A fitted model's guesses for known or invented materials (not first-principles results)

Formula	Space group	Method	Remark	Result
Mg6SnSe4S4	P-42m	ML-HSE06	-	predicted band gap 2.35 eV
crystalline Mg<sub>3</sub>Pt/amorphous Al<sub>2</sub>O<sub>3</sub> interface	-	ML-r2SCAN	a learned potential made the glass; this method failed a lab check	effective work function 3.52 eV